# Surrogate-model predictions for known or invented materials

amorphous Si56Al34Mg10 oxide | an ML model of a learned potential | ρ_mass 2.44 g/cm^3
amorphous Ga10As7Te83 | an ML model of a learned potential | ρ_mass 5.60 g/cm^3
amorphous Ta60Si24Ti9Al7 oxynitride with 31% N | an ML model of a learned potential | ρ_mass 5.86 g/cm^3
glassy S85Se15 | an ML model of a learned potential | ρ_mass 2.31 g/cm^3
amorphous As15Ge12Ga31S42 | an ML model of a learned potential | ρ_mass 3.79 g/cm^3
amorphous As23Sb11Se66 | an ML model of a learned potential | ρ_mass 4.53 g/cm^3
glassy SrO-MgO-SiO2 (26 mol% MgO and 26 mol% SiO2, balance SrO) | an ML model of a learned potential | ρ_mass 3.73 g/cm^3
glassy Si0.66Al0.28Y0.06O1.57N0.17 | an ML model of a learned potential | ρ_mass 2.63 g/cm^3
glassy Si0.58Ta0.42O1.96N0.17 | an ML model of a learned potential | ρ_mass 4.31 g/cm^3
glassy Te54Ge36Si10 | an ML model of a learned potential | ρ_mass 5.05 g/cm^3
amorphous Si67Y26Mg7 oxide | an ML model of a learned potential | ρ_mass 3.05 g/cm^3
glassy SiO2-MgO-TiO2 (30 mol% MgO and 5 mol% TiO2, balance SiO2) | an ML model of a learned potential | ρ_mass 2.44 g/cm^3